Estimated by a model fitted to DFT

[ML-estimated r²SCAN+rVV10] film of PtCoO2(01-12) [R-3m] on CsICl2(01-12) [R-3m] (remark: this method failed a lab check: work of separation): work of separation (WoS) = 0.7 J/m^2
[ML-estimated r²SCAN+rVV10] film of Nb3Ge(110) [Pm-3n] on ScAlO3(100) [Pnma] (remark: this method failed a lab check: work of separation): work of separation (WoS) = 2.33 J/m^2